ML-r2SCAN+D3 predicts that a-Ge9S91 (remark: a learned potential made the glass) has a formation energy of -0.04 eV/atom.